Approximate values from a learned model for known or invented materials

Formula & Symmetry & Case & Method & Remark & Result \\
\hline
CuScS2(11-20) [P3m1]/CuInO2(01-12) [R-3m] stack & - & - & ML-r2SCAN+rVV10 & this method failed a lab check & separation work 1.0 J/m² \\
KTlWS4 & P21/m & - & ML-DFT-r2SCAN & - & shear modulus G 7 GPa \\
amorphous Si76Zr24 oxynitride with 11% N & - & - & ML-r2SCAN with HSE06's shift & a learned potential made the glass; this method failed a lab check & predicted band gap energy by the Tauc method 4.9 eV \\
HfZrIr2Sb2 & Pm & - & ML-DFT-r2SCAN & - & shear modulus G 76 GPa \\
Sn2CdO2Br2 & Pnma & T/K = 300 & ML-r2SCAN+rVV10 & - & lattice thermal conductivity without isotope scattering 1.2 W m⁻¹ K⁻¹ \\
Mg5In3 & Cmmm & Mg vacancy hopping, path: the easiest & ML-r2SCAN on a learned potential's paths & - & migration energy 0.5 eV \\
Sc3Ga4Al2 & P-3m1 & - & ML-DFT-r2SCAN & - & ΔHf -0.5 eV/atom \\
Mg2Al2O5(310) surface & Cmcm & - & ML-DFT-r2SCAN & - & ionization potential (IP) 5.7 eV \\
junction between SrZrO3 and LaAlxLu1−xO3 (x = 0.75) on a (001) AgNbO3 substrate & - & - & an ML model of a dielectric-dependent hybrid+SOC & this method failed a lab check & conduction band lineup (LaAl0.75Lu0.25O3 measured from SrZrO3) 0.9 eV \\
AgHg2AlTe4 & I-4 & neutral Ag monovacancy, Ag-rich growth conditions & ML-r2SCAN+rVV10 & - & formation energy 0.5 eV \\
ScS(100) [Fm-3m]/HfZrO4(110) [P-1] [baddeleyite (110)] stack & - & - & ML-r2SCAN+rVV10 & this method failed a lab check & separation work 1.2 J/m² \\
Mg2VBS6(010) surface & Pnma & - & ML-DFT-r2SCAN & - & surface energy 0.3 J/m² \\
Ba9Sr3W4O24 & Pc & - & ML-r2SCAN+U & - & bulk elastic modulus 96 GPa \\
Li2Sn2TeSe2 & Pmn21 & Sb on Se's site & an ML model of the study of a defect (r2SCAN+rVV10, against HSE06's band edges) & further charges may be stable & defect formation energy at mid-gap under the most favorable growth conditions 0.7 eV \\
SrNiZn2Ga & P4/mmm & - & ML-DFT-r2SCAN & - & predicted E_gap 0.0 eV \\
CsLuSi4Te10(312) surface & I-4 & - & ML-DFT-r2SCAN & - & ionization potential (IP) 5.1 eV \\
MgSe & Fm-3m & Br on Se's site & ML-r2SCAN with HSE06 band edges & further charges may be stable & trap level Et − Ev (0/+1) 2.6 eV \\
junction between AgNbO3 and KNbxSb1−xO3 (x = 0.25) on a (001) PrScO3 substrate & - & - & an ML model of a dielectric-dependent hybrid+SOC & this method failed a lab check & valence band lineup (AgNbO3 measured from KNb0.25Sb0.75O3) 1.0 eV \\
a-As5Sb17Te38Se40 (at.%) & - & - & ML-r2SCAN+D3 & a learned potential made the glass & formation energy per atom (ΔEf) 0.0 eV/atom \\
a-Ta2O5–GeO2–SiO2 (57.5 mol% Ta2O5, 25.2 mol% GeO2, 17.3 mol% SiO2) & - & - & ML-r2SCAN+rVV10 & a learned potential made the glass & elastic modulus 84 GPa \\
Cs5Zn3TePbF11 & P2_1 & - & ML-DFT-HSE06 & - & predicted E_gap 3.7 eV \\
Li8Cu3ZnGe4(110) surface & P-43m & - & ML-RPBE & - & S adsorption energy (RPBE) -1.6 eV \\
TlBaScWO6(001) surface & P-1 & - & ML-DFT-PBEsol & - & ionization potential (IP) 5.0 eV \\
RbAlGeSe3 & P2_1/m & - & ML-r2SCAN+rVV10 & - & hole mass 0.9 m0 \\